ML-estimated second-order elastic constant C33 (Ce2F4Te): 85 GPa
ML-estimated second-order elastic constant C33 (TiB1.773Si0.197): 481 GPa
ML-estimated second-order elastic constant C33 (SrTa4CdO12): 310 GPa